Estimates, from a fitted model

Each compound, then its ML-estimated coefficient of linear thermal expansion [10⁻⁶/K]
Br₂O₆Zn is 35.4
C₄Ga₃Lu₄ is 10.2
O₈SnZr₃ is 6.2
Sr₀.₈₉Ba₀.₁₁FeO₂ is 12.6
Li6NbAs3O is 21.3
TiGeO4 is 6.9
R-3m MgGa2Se2O2 is 9.3
Tb₀.₁₅Y₁.₈₅O₃ is 8.5